Calculated results with some random noise added

## zinc-blende Si0.5Ge0.5, defect pair of germanium-site phosphorus and silicon-site carbon (PGe–CSi), chemically ordered alloy
approximate HSE06 hybrid DFT results
remark: C_Si–P_Ge(-1) can rearrange into a lower defect; C_Si(0) can rearrange into a lower defect
binding energy (positive if they attract) (C_Si(0) + P_Ge(+1) + 2 e⁻ → C_Si–P_Ge(-1)): 0.2 eV

## cubic scandium oxide (Ia-3, #206), defect pair of a vacancy on the oxygen sublattice and scandium-site zirconium (VO–ZrSc)
approximate HSE06 hybrid DFT results
binding energy (positive if they attract) (Zr_Sc(-1) + v_O(-1) → Zr_Sc–v_O(-2)): -0.51 eV

## HfO2 (hafnium oxide) (Pca21, #29), defect pair of hafnium-site tantalum and oxygen-site nitrogen (TaHf–NO)
approximate HSE06 hybrid DFT results
binding energy (positive if they attract) (N_O(-1) + Ta_Hf(+1) → N_O–Ta_Hf(0)): 0.92 eV

## BN (boron nitride) (F-43m, #216), defect pair of a vacancy on the nitrogen sublattice and boron-site magnesium (VN–MgB)
approximate HSE06 hybrid DFT results
remark: v_N can rearrange into a lower defect
binding energy (positive if they attract) (Mg_B(-1) + v_N(+1) → Mg_B–v_N(0)): 3.42 eV

## ordered Hf0.5Zr0.5O2 (Pc, #7), defect pair of hafnium-site yttrium and oxygen-site nitrogen (YHf–NO), chemically ordered alloy
approximate HSE06 hybrid DFT results
binding energy (positive if they attract) (N_O(+3) + Y_Hf(-1) → N_O–Y_Hf(+2)): 0.9 eV

## cubic Y2O3 (Ia-3), Al on Y's site next to Zr on Y's site
approximate HSE06 hybrid DFT results
binding energy (positive if they attract) (between neutral defects): 0.02 eV

## wurtzite aluminum nitride, defect pair of a vacancy on the nitrogen sublattice and aluminum-site yttrium (VN–YAl)
approximate HSE06 hybrid DFT results
binding energy (positive if they attract) (Y_Al(0) + v_N(0) → Y_Al–v_N(0)): 1.51 eV

## C (carbon) (Fd-3m, #227), defect pair of a substitutional sulfur atom and a substitutional arsenic atom (SC–AsC)
approximate HSE06 hybrid DFT results
remark: As_C–S_C(0) has rearranged away from the named sites; the host may rearrange around As_C–S_C(0)
binding energy (positive if they attract) (Fermi level at mid-gap): -0.88 eV

## monoclinic zirconia, defect pair of zirconium-site niobium and zirconium-site gallium (NbZr–GaZr)
approximate HSE06 hybrid DFT results
binding energy (positive if they attract) (Ga_Zr(-1) + Nb_Zr(-1) → Ga_Zr–Nb_Zr(-2)): 0.22 eV

## bixbyite In2O3 (Ia-3), Hf on In's site next to Mo on In's site
approximate HSE06 hybrid DFT results
binding energy (positive if they attract) (between neutral defects): 0.49 eV

## hexagonal La2O3 (P-3m1), vacancy of La next to a vacancy of O
approximate HSE06 hybrid DFT results
remark: the host may rearrange around v_La–v_O(+1); the host may rearrange around v_La(-1)
binding energy (positive if they attract) (v_La(-1) + v_O(+2) → v_La–v_O(+1)): 1 eV

## alpha-quartz silica, defect pair of silicon-site carbon and silicon-site boron (CSi–BSi)
approximate HSE06 hybrid DFT results
binding energy (positive if they attract) (between neutral defects): 0.64 eV

## anatase TiO2 (I41/amd), F on O's site next to Mg on Ti's site
approximate HSE06 hybrid DFT results
binding energy (positive if they attract) (between neutral defects): 2.94 eV

## 2H-WSe2 (P63/mmc), Re on W's site next to interstitial H
approximate HSE06 hybrid DFT results
remark: the donor level of Re_W is probably too deep
binding energy (positive if they attract) (Re_W(+1) + H_i(+1) → Re_W–H_i(+2)): -0.78 eV

## rhombohedral LaAlO3 (R-3c), F on O's site next to F on O's site
approximate HSE06 hybrid DFT results
binding energy (positive if they attract) (Fermi level at the valence band's top): -0.14 eV

## beta-silicon nitride, defect pair of silicon-site aluminum and silicon-site aluminum (AlSi–AlSi)
approximate HSE06 hybrid DFT results
binding energy (positive if they attract) (Fermi level at the valence band's top): 0.18 eV

## 4H-SiC (P63mc), Ge on Si's site next to vanadium (V, which isn't a vacancy) on Si's site
approximate HSE06 hybrid DFT results
binding energy (positive if they attract) (Ge_Si(0) + vanadium_Si(-1) → Ge_Si–vanadium_Si(-1)): -0.24 eV

## InGaZnO4 (IGZO) (P2/m, #10), defect pair of a vacancy on the indium sublattice and zinc-site lithium (VIn–LiZn), chemically ordered alloy
approximate HSE06 hybrid DFT results
remark: Li_Zn–v_In(-4) may not be converged; Li_Zn–v_In can rearrange into a lower defect
binding energy (positive if they attract) (Fermi level at the conduction band's bottom): -1.2 eV

## α-alumina (R-3c, #167), defect pair of oxygen-site nitrogen and oxygen-site nitrogen (NO–NO)
approximate HSE06 hybrid DFT results
remark: N_O–N_O(+4) may not be converged; the host may rearrange around N_O–N_O(+4)
binding energy (positive if they attract) (N_O(+2) + N_O(+2) → N_O–N_O(+4)): 1.94 eV

## wurtzite GaN (P63mc), Ca on Ga's site next to Mn on Ga's site
approximate HSE06 hybrid DFT results
binding energy (positive if they attract) (Ca_Ga(-1) + Mn_Ga(-1) → Ca_Ga–Mn_Ga(-2)): -0.72 eV

## diamond-cubic germanium, defect pair of a substitutional gallium atom and a substitutional carbon atom (GaGe–CGe)
approximate HSE06 hybrid DFT results
binding energy (positive if they attract) (Fermi level at the conduction band's bottom): 0.24 eV

## zinc-blende InP (F-43m), P on In's site next to Sn on In's site
approximate HSE06 hybrid DFT results
binding energy (positive if they attract) (Fermi level at mid-gap): -0.58 eV

## zinc-blende ZnSe (F-43m, #216), defect pair of interstitial hydrogen and selenium-site chlorine (H(i)–Cl(Se))
approximate HSE06 hybrid DFT results
binding energy (positive if they attract) (Fermi level at mid-gap): -0.04 eV

## zircon-type hafnium silicate, defect pair of hafnium-site lanthanum and hafnium-site lanthanum (LaHf–LaHf)
approximate HSE06 hybrid DFT results
binding energy (positive if they attract) (between neutral defects): -0.03 eV